At the ML-r2SCAN level, Mn3Be2 (R-3m) shows an interband ε2 (3 eV) of 15.

At the ML-r2SCAN level, monoclinic Ga6V5Ta (P2/m, #10) shows an interband ε2 (3 eV) of 16.

At the ML-r2SCAN level, Ca2Ir3AuGa4 (P-4m2) shows an interband ε2 (3 eV) of 10.

According to ML-r2SCAN, Pd2CuGe5 (R-3) has an interband ε2 (3 eV) of 16.

According to ML-r2SCAN, hexagonal KHfBP (P-6m2, #187) has an interband ε2 (3 eV) of 6.4.

At the ML-r2SCAN level, Cs3MnH6 (Fm-3m) shows an interband ε2 (3 eV) of 0.38.

At the ML-r2SCAN level, monoclinic Cu5Au2 (C2/c, #15) shows an interband ε2 (3 eV) of 7.4.

According to ML-r2SCAN, monoclinic AuRhSr3 (P21/c, #14) has an interband ε2 (3 eV) of 6.5.

According to ML-r2SCAN, tetragonal Rh2YSi2 (P4/nmm, #129) has an interband ε2 (3 eV) of 10.

According to ML-r2SCAN, MgNbPd6 (P4/mmm) has an interband ε2 (3 eV) of 20.

At the ML-r2SCAN level, cubic Ir2MgY (Fm-3m, #225) shows an interband ε2 (3 eV) of 8.

At the ML-r2SCAN level, Zn7Pt2 (P-31m) shows an interband ε2 (3 eV) of 12.

According to ML-r2SCAN, TiMn2Al4 (I4/mmm) has an interband ε2 (3 eV) of 14.

According to ML-r2SCAN+rVV10, monoclinic Ni2NbS3 (P21/m, #11) has an interband ε2 (3 eV) of 11.

At the ML-r2SCAN+rVV10 level, tetragonal BiSn3InNb12Te3 (P4/mmm, #123) shows an interband ε2 (3 eV) of 16.

According to ML-r2SCAN, Cu3Pd2Ag9 (Immm) has an interband ε2 (3 eV) of 6.4.